Estimated by a model fitted to DFT

ML-predicted HSE06 gives Ru_i in charge state +1 in cuprite Cu2O a migration barrier of 0.86 eV.

surrogate HSE06 gives Cu(i) in the +2 charge state in zinc-blende InP a hopping barrier for long-range diffusion of 0.6 eV.

surrogate HSE06 gives B migration by the interstitial mechanism in ZnO (P63mc) (wurtzite, charge -1) a migration barrier of 1.4 eV.

surrogate r2SCAN predicts that Cl_i, q = -1 in Si (Fd-3m) (diamond-cubic) has a migration enthalpy of 1.16 eV.

ML-estimated r2SCAN gives the Cd interstitial [0] in Si2N2O (orthorhombic) a long-range migration barrier of 0.61 eV.

estimated r2SCAN predicts that Ti in interstitial configuration [+2] in 3C-SiC has a kinetic barrier to long-range diffusion of 2.63 eV.

surrogate HSE06 predicts that S_F with a neighbouring V_F carrying total charge +2 in YF3 (Pnma) (orthorhombic) has a migration barrier of 1.17 eV.

ML-estimated r2SCAN gives diffusing Sc interstitials carrying total charge +3 in Hf0.5Zr0.5O2 in hafnia's polar orthorhombic form, with Hf and Zr in alternate (001) planes an energy barrier for diffusion (excluding formation) of 2.37 eV.

ML-r2SCAN gives Al_Si–V_Si pair in C54 TiSi2 a migration barrier of 1.06 eV.

ML-HSE06 predicts that C_Te bound to a nearest-neighbour Te vacancy with charge -2 in zinc-blende ZnTe has a migration barrier of 2.26 eV.

ML-predicted r2SCAN predicts that N_O with a neighbouring V_O in charge state 0 in SiO2 (α-quartz) has a migration barrier of 4.41 eV.

ML-predicted HSE06 gives Si migration by the vacancy mechanism in AlAs (F-43m) (zinc-blende, on As's site, paired with a vacancy of As, charge 0) a migration barrier of 2.58 eV.

estimated r2SCAN gives S(i) in charge state +4 in SnO2 (P42/mnm) (rutile) a rate-limiting migration barrier of 1.6 eV.

ML-estimated r2SCAN predicts that the 0 state of Fe_C–V_C pair in C (Fd-3m) (diamond-cubic) has a migration barrier of 7.92 eV.

ML-predicted r2SCAN gives Te on the O site paired with a O vacancy carrying total charge 0 in Ga2O3 (C2/m) (β-phase) a diffusion barrier of 3.59 eV.

ML-HSE06 predicts that Cl hopping via vacancies in ZrO2 (P42/nmc) (tetragonal, on O's site, paired with a vacancy of O, charge +1) has a migration energy of 2.67 eV.